Task: estimate the ML-r2SCAN on a learned potential's paths result for N vacancy (V$_{N}$) diffusion in Hf$_4$N$_6$Sc in #12 (path: the easiest).
Answer: migration barrier 2.9 eV

Q: What does ML-r2SCAN+rVV10 give for the (0001) surface of KS$_2$Y in #166?
A: The E$_{vac}$ − E$_{VBM}$ is 2.2 eV.

Task: estimate the ML-r2SCAN+rVV10 with HSE06 band edges result for ScNi$_2$(111) (Fd$\bar{3}$m)/LuN(100) (Fm$\bar{3}$m) (remark: this method failed a lab check).
Answer: electron Schottky barrier -0.1 eV

Task: estimate the ML-r2SCAN with hybrid band edges result for Ba$_{0.8}$Zr$_{0.2}$O$_{1.2}$ on a Si substrate (remark: a learned potential made the glass; this method failed a lab check).
Answer: conduction-edge offset (Ba$_{0.8}$Zr$_{0.2}$O$_{1.2}$ relative to Si) 1.1 eV

Q: What does ML-r2SCAN+rVV10 give for amorphous Zr22.6Mg10.5La4.5O62.4 (remark: a learned potential made the glass)?
A: The density is 5.1 g/cm³.

Q: What does ML-DFT (r2SCAN) give for crystalline Hf3NbN4 on amorphous HfO2 with 4.5 O/nm² between them (remark: a learned potential made the glass)?
A: The unrelaxed W$_{ad}$ is 5.3 J/m2.

Task: estimate the ML-DFT (r2SCAN) result for Sm2PdO4 in Cmce (remark: 4f levels left out).
Answer: estimated band-gap energy 0.4 eV

Task: estimate the ML-DFT (r2SCAN) result for AlGaZn in #12.
Answer: ΔH$_f$ 0.1 eV per atom